Machine-learning estimates, not calculations

At the estimated r2SCAN+rVV10 level, LaMg(100) deposited on AuSn4(010) shows an interface separation energy of 2.2 J m-2.

At the estimated r2SCAN+rVV10 level, NiAl(110) deposited on BaCu2Se2(101) (remark: this method failed a lab check: work of separation) shows an interface separation energy of 1.53 J m-2.

At the estimated r2SCAN+rVV10 level, GaO2H(100) deposited on PbCl2(100) shows an interface separation energy of 0.43 J m-2.

At the estimated r2SCAN+rVV10 level, LaGaO3(001) deposited on Ca3WO6(010) shows an interface separation energy of 2.76 J m-2.

According to estimated r2SCAN+rVV10, Sn(110) deposited on WS2(0001) (remark: this method failed a lab check: work of separation) has an interface separation energy of 0.37 J m-2.

At the estimated r2SCAN+rVV10 level, YIr2(111) deposited on YAlO3(110) (remark: this method failed a lab check: work of separation) shows an interface separation energy of 2.2 J m-2.

At the estimated r2SCAN+rVV10 level, B6As(0001) deposited on hexagonal MoS2(0001) shows an interface separation energy of 1.41 J m-2.

At the estimated r2SCAN+rVV10 level, Mo(100) deposited on HfB12(111) shows an interface separation energy of 5.98 J m-2.

According to estimated r2SCAN+rVV10, Ta2Ni(211) deposited on HfO2(011) [Pbca] (remark: this method failed a lab check: work of separation) has an interface separation energy of 2.45 J m-2.

According to estimated r2SCAN+rVV10, SiS2(010) deposited on Cs2TeBr6(100) has an interface separation energy of 0.17 J m-2.

According to estimated r2SCAN+rVV10, BaSnO3(100) deposited on RbNdS2(10-14) has an interface separation energy of 1.03 J m-2.

According to estimated r2SCAN+rVV10, Fm-3m Co(110) on Pnma Pt3Ge2(100) has an interface separation energy of 4.03 J m-2.